Surrogate-model predictions

ML-HSE06 predicts that Si at a site normally held by Al directly beside Si at a site normally held by Al in theta-Al2O3 [C2/m] (remark: shallow levels aren't counted) has a transition level above valence band (0/-2) of 6.53 eV.
estimated HSE06 predicts that Zr on the Si sublattice and interstitial C side by side in α-quartz SiO2 (remark: shallow levels aren't counted) has a transition level above valence band (-1/-2) of 5.64 eV.
ML-HSE06 gives the V_N-Ga_i pair in wurtzite GaN (remark: shallow levels aren't counted) a transition level above valence band (+3/+2) of 1.19 eV.
surrogate HSE06 gives the Hf monovacancy next to the Fe-on-Hf substitution in monoclinic HfO2 [P21/c] (remark: shallow levels aren't counted) a -1/-2 level relative to the VBM of 2.12 eV.
ML-predicted HSE06 gives one Lu atom in place of a host Ge atom with an interstitial O atom as its nearest neighbour in germanium (remark: shallow levels aren't counted) a transition level above valence band (+1/-1) of 0.25 eV.
ML-estimated HSE06 predicts that Cl on the C site paired with interstitial Co in 4H-SiC (remark: shallow levels aren't counted) has a transition level above valence band (+4/+3) of 0.78 eV.
ML-HSE06 gives the Na_Zn-Cr_i complex in wurtzite ZnO (remark: shallow levels aren't counted) a transition level above valence band (+2/+1) of 1.1 eV.
surrogate HSE06 gives boron substituting for hafnium next to a Na_i interstitial in Hf0.5Zr0.5O2 in hafnia's polar orthorhombic form, with Hf and Zr in alternate (001) planes (remark: shallow levels aren't counted) a 0/-2 charge-state transition energy above the VBM of 5 eV.
ML-HSE06 gives a Ga_Al substitution next to selenium on the nitrogen site in wurtzite AlN (remark: shallow levels aren't counted) a ε(+1/0) above the valence band maximum of 5.12 eV.
surrogate HSE06 gives C at a site normally held by O adjacent to a single Sr atom replacing La in hexagonal La2O3 [P-3m1] (remark: shallow levels aren't counted) a E(+5/+3) − E_VBM of 2.65 eV.